At the ML-r²SCAN level, glassy (Ta$_2$O$_5$)$_{0.509}$(Nb$_2$O$_5$)$_{0.377}$(SiO$_2$)$_{0.113}$ (remark: a learned potential made the glass) shows a static dielectric constant ε$_0$ of 19.1.
At the ML-r²SCAN level, glassy Si$_{64}$N$_{36}$ (density 2.586 g/cm³) (remark: a learned potential made the glass) shows a static dielectric constant ε$_0$ of 12.9.
According to ML-r²SCAN, glassy (SiO$_2$)$_{0.601}$(HfO$_2$)$_{0.306}$(B$_2$O$_3$)$_{0.093}$ (remark: a learned potential made the glass) has a static dielectric constant ε$_0$ of 6.30.
At the ML-r²SCAN level, amorphous Zr92Al8 oxynitride with 23% N (remark: a learned potential made the glass) shows a static dielectric constant ε$_0$ of 25.8.
At the ML-r²SCAN level, amorphous Sn44In44Al12 oxide (remark: a learned potential made the glass) shows a static dielectric constant ε$_0$ of 14.8.
According to ML-r²SCAN, glassy Si$_{26}$Sb$_{20}$Te$_{35}$S$_{19}$ (at.%) (remark: a learned potential made the glass) has a static dielectric constant ε$_0$ of 13.6.
According to ML-r²SCAN, glassy La$_2$O$_3$–Al$_2$O$_3$ (70 mol% La$_2$O$_3$, 30 mol% Al$_2$O$_3$) (remark: a learned potential made the glass) has a static dielectric constant ε$_0$ of 21.3.
At the ML-r²SCAN level, glassy Ta$_{51}$N$_{26}$H$_{23}$ (at.%, density 2.744 g/cm³) (remark: a learned potential made the glass) shows a static dielectric constant ε$_0$ of 15.9.
At the ML-r²SCAN level, amorphous Sn66S22Zn12 oxide (remark: a learned potential made the glass) shows a static dielectric constant ε$_0$ of 12.0.
At the ML-r²SCAN level, amorphous Sb26Si13Ge29Te32 (remark: a learned potential made the glass) shows a static dielectric constant ε$_0$ of 26.9.
At the ML-r²SCAN level, amorphous W86Zn14 oxide (remark: a learned potential made the glass) shows a static dielectric constant ε$_0$ of 11.1.
According to ML-r²SCAN, glassy (SiO$_2$)$_{0.398}$(MgO)$_{0.28}$(CaO)$_{0.247}$(B$_2$O$_3$)$_{0.075}$ (remark: a learned potential made the glass) has a static dielectric constant ε$_0$ of 7.7.
At the ML-r²SCAN level, amorphous Hf55Co33Ti12 oxynitride with 77% N (remark: a learned potential made the glass) shows a static dielectric constant ε$_0$ of 25.1.
At the ML-r²SCAN level, glassy (GeO$_2$)$_{0.44}$(WO$_3$)$_{0.4}$(ZnO)$_{0.16}$ (remark: a learned potential made the glass) shows a static dielectric constant ε$_0$ of 8.1.
At the ML-r²SCAN level, amorphous Bi76Cr24 oxide (remark: a learned potential made the glass) shows a static dielectric constant ε$_0$ of 24.7.
According to ML-r²SCAN, glassy (In$_2$O$_3$)$_{0.205}$(ZnO)$_{0.349}$(SnO$_2$)$_{0.301}$(MgO)$_{0.145}$ (remark: a learned potential made the glass) has a static dielectric constant ε$_0$ of 14.7.